{"compound": "thorium nitride iodide (ThNI)", "space_group": "P4/nmm, no. 129", "system": "Se_I", "method": "ML-HSE06", "remark": "further charges may be stable", "transition level ε(-1/0) measured from the VBM [eV]": 0.9}
{"compound": "strontium monosulfide (SrS)", "space_group": "Fm-3m, no. 225", "system": "N_S", "method": "ML-HSE06", "remark": "further charges may be stable", "transition level ε(-1/0) measured from the VBM [eV]": 1.8}